Calculated results with some random noise added

approximate HSE06 gives Sn on Si's site next to interstitial Si in diamond cubic Si (space group Fd-3m) a transition level for +2/0 relative to the VBM of 0.57 eV.
approximate HSE06 predicts that a single Al atom replacing Hf and a vacancy on the O sublattice side by side in polar orthorhombic HfO2 has a +2/+1 level, VBM-referenced of 1.62 eV.
approximate HSE06 gives As on N's site next to Li on Ga's site in wurtzite GaN (remark: As_N–Li_Ga can rearrange into a lower defect) a fixed-charge binding energy (q = 0) of 2.44 eV.
approximate HSE06 predicts that a nearest-neighbor pair of a C interstitial and an Al atom occupying a Si site in 4H-SiC (space group P63mc) has a binding energy (positive if they attract) (Al_Si(-1) + C_i(0) → Al_Si–C_i(-1)) of 0.41 eV.
approximate HSE06 gives Y substituting for Al with Ti occupying one Al site as its nearest neighbour in corundum (Al2O3) a transition level below conduction band (0/-1) of 2.05 eV.
approximate HSE06 predicts that Li at an Al site in wurtzite AlN has a transition level above valence band (-1/-2) of 1.43 eV.